amorphous Ta62La24Si14 oxide by ML-r2SCAN (remark: a learned potential made the glass) => ΔE<sub>f</sub> -3.13 eV atom⁻¹
bilayer MoI3 by ML-r2SCAN+rVV10 (remark: this method failed a lab check) => work of separation W<sub>sep</sub> 0.214 J/m²
Ag<sub>2</sub>Ga<sub>2</sub>SeS<sub>3</sub> in C2 by ML-HSE06, on the structure from r2SCAN => electronic contribution to the relative permittivity at the HSE06 level 6.06
Zr<sub>12</sub>GeW<sub>2</sub>O<sub>32</sub> in Fmmm by ML-DD-r2SCANH with spin-orbit coupling => estimated band-gap energy 4.51 eV
GaAl<sub>12</sub> in P3m1 by ML-r2SCAN => enthalpy of formation 0.06 eV atom⁻¹
Si0.78125Ge0.21875/Ge on Si0.375Ge0.625(001) by ML-HSE06 + spin-orbit coupling (remark: this method failed a lab check) => barrier height for electrons going from Si<sub>0.78125</sub>Ge<sub>0.21875</sub> to Ge 0.55 eV
Ni(111)/monazite-type LaPO<sub>4</sub>(001) stack by ML-r2SCAN+rVV10 (remark: this method failed a lab check) => W<sub>sep</sub> 0.93 J/m²
Sb(0001)/orthorhombic perovskite-type LaScO<sub>3</sub>(010) stack by ML-r2SCAN+rVV10 (remark: this method failed a lab check) => W<sub>sep</sub> 0.79 J/m²